Approximate values from a learned model (not first-principles results).

F6 Rb1 Ti2 (Pm, monoclinic) by ML-r2SCAN+U+rVV10 → valence-band hole effective mass 6.9 m₀
Ni2HfZrS6 (P312) by ML-r2SCAN → r2SCAN-calculated ε_inf 11.4